Machine-learning estimates, not calculations

Si2N2O [Cmc21], substitutional Mg on the Si site with the Na-on-Si substitution as its nearest neighbour; estimated HSE06; complex binding energy for total charge -4: -1.42 eV
zincblende GaSb [F-43m], defect pair of an yttrium atom occupying a gallium lattice site and vanadium at an interstitial site; ML-hybrid DFT (HSE06); pairing energy (positive if bound) for (Y<sub>Ga</sub>-vanadium<sub>i</sub>)<sup>0</sup> from Y<sub>Ga</sub><sup>0</sup> + vanadium<sub>i</sub><sup>0</sup>: 0.23 eV
zircon-type ZrSiO4, Se-on-O substitution directly beside N occupying one O site; ML-HSE06; pair binding energy at total charge +5: 0.83 eV
rutile (TiO2), Br_O-S_O complex; ML-HSE06; binding energy associated with Br_O(+1) + S_O(0) → Br_O–S_O(+1): 0.09 eV
CuAu-I ordered InGaAs2 [P-4m2], V_In defect as a nearest neighbour of substitutional K on the In site, an ordered alloy; ML-predicted HSE06; binding energy with the Fermi level at the valence band's top: 1.38 eV
h-BN, Si_B-Y_B pair; ML-estimated HSE06; fixed-charge binding energy (q = +2): -0.16 eV
alpha-quartz SiO2 [P3221], Nb on Si's site next to a vacancy of O; ML-estimated HSE06; stabilization energy of the pair in Nb_Si(-1) + v_O(0) → Nb_Si–v_O(-1): 1.14 eV
monoclinic ZrO2 [P21/c], substitutional Li on the Zr site with the Re_Zr substitutional defect as its nearest neighbour; ML-HSE06; complex binding energy, Li_Zr(-1) + Re_Zr(+3) → Li_Zr–Re_Zr(+2): 0.91 eV
beta-Ga2O3 [C2/m], complex of one C atom in place of a host O atom and the N interstitial at nearest-neighbour separation; ML-predicted HSE06; binding energy of the pair in charge state +3: 2.92 eV
wurtzite GaN, Si on Ga's site next to interstitial Cl; surrogate HSE06; fixed-charge binding energy for Si_Ga(+1) + Cl_i(+1) → Si_Ga–Cl_i(+2): -0.36 eV
zinc-blende SiGe [F-43m], substitutional Au on the Si sublattice next to interstitial F, an ordered alloy; surrogate HSE06; equilibrium binding energy at the valence band's top: 0.35 eV
wurtzite AlN [P63mc], nearest-neighbour pair of the Sn-on-Al substitution and the H interstitial; surrogate HSE06; binding energy (positive if they attract) (between neutral defects): 3.39 eV
litharge-type SnO, extra Cu atom between lattice sites and La substituting for Sn on neighbouring sites; ML-estimated HSE06; binding energy with the Fermi level at mid-gap: 0.32 eV
germanium, As_Ge-Cu_i complex; ML-predicted HSE06; binding energy with the Fermi level at mid-gap: -0.3 eV
monoclinic HfO2, extra, interstitial Na atom beside an extra, interstitial F atom; surrogate HSE06; binding energy (positive if they attract) (between neutral defects): 4.9 eV
C [Fd-3m], 1NN complex of Sb on the C sublattice with O on the C sublattice; ML-predicted HSE06; complex binding energy, O_C(+1) + Sb_C(+1) → O_C–Sb_C(+2): 0.95 eV
HfZrO4 [Pc], nearest-neighbor pair of a Sr atom occupying a Hf site and Sb at a Hf site, an ordered alloy; ML-HSE06; energy gain upon Sb_Hf(+1) + Sr_Hf(+1) → Sb_Hf–Sr_Hf(+2): 0.15 eV
cubic In2O3, As at a site normally held by O as a nearest neighbour of one O atom in an interstitial position; surrogate HSE06; fixed-charge binding energy for As_O(+5) + O_i(0) → As_O–O_i(+5): 1.83 eV
bulk 2H-MoS2, complex of indium in place of one molybdenum atom and nitrogen in place of one sulfur atom; estimated HSE06; binding energy (positive if they attract) (In_Mo(-2) + N_S(-1) → In_Mo–N_S(-3)): -0.73 eV
4H-SiC [P63mc], single As atom replacing Si and substitutional Se on the Si site on neighbouring sites; ML-HSE06; charge-neutral pair binding energy: 0.32 eV
crystalline InGaZnO4, with Ga and Zn ordered in rows, complex of a F atom occupying an O site and substitutional W on the Ga sublattice; ML-estimated HSE06; charge-conserving binding energy for F_O(+1) + W_Ga(+1) → F_O–W_Ga(+2): -0.38 eV
periclase (MgO), Al_Mg-C_Mg complex; ML-estimated HSE06; pair binding energy (Al_Mg(+1) + C_Mg(-3) + 2 e⁻ → Al_Mg–C_Mg(-4)): 2.69 eV
cubic GaP, P occupying one Ga site directly beside Be occupying one Ga site; estimated HSE06; binding energy (positive if they attract) (between neutral defects): 1.71 eV
wurtzite ZnO [P63mc], Na on Zn's site next to interstitial Mn; surrogate HSE06; binding energy (attraction positive) for Na_Zn(-1) + Mn_i(+1) → Na_Zn–Mn_i(0): 0.88 eV